# Properties predicted by machine learning for real and hypothetical materials (not first-principles results)

Cs3CuO in P63/mmc
functional: ML-r²SCAN
ΔEf: -0.63 eV/atom

FeCoSnIr3 in Pmmm
functional: ML-r²SCAN
ΔEf: -0.06 eV/atom

Na5Ta3InB8Ir8 in I-4m2
functional: ML-r²SCAN+rVV10
ΔEf: -0.43 eV/atom

Mo2PdPtO8 in I-4
functional: ML-r²SCAN+U
ΔEf: -1.37 eV/atom

MgAl2Pd4As2Se2 in P-3m1
functional: ML-r²SCAN+rVV10
ΔEf: -0.62 eV/atom

KBa2Cl5 in C2/m
functional: ML-r²SCAN+rVV10
ΔEf: -2.79 eV/atom

NaPbScF6 in P-31c
functional: ML-r²SCAN
ΔEf: -3.44 eV/atom

PtRu2O6 in P-3m1
functional: ML-r²SCAN
ΔEf: -0.89 eV/atom